Rough figures, taken from calculations and perturbed at random.

System: a Ga-for-Al substitution (GaAl) in corundum (Al₂O₃); functional: approximate HSE06; metastable (0/−1) acceptor level below the conduction band: 0.16 eV.
For interfacial As-site O in the Al₀.₅Ga₀.₅As/GaAs(001) heterostructure (1.56×10¹⁴ per cm²), the segregation energy E_seg from the GaAs interior expected from approximate HSE06 is about -1.07 eV.
What does approximate HSE06 give for the segregation energy E_seg from the Al₀.₂₅Ga₀.₇₅N interior of Sb in place of N at the interface of Al0.25Ga0.75N on GaN(0001) (2.85×10¹⁴ per cm²)? about -0.4 eV.
Note on a Mg-for-Si substitution complexed with an As-for-Si substitution (MgSi–AsSi) in 4H-SiC (P6₃mc): pair binding energy (neutral defects, isolated defects minus complex) with approximate HSE06 is about 2.93 eV.
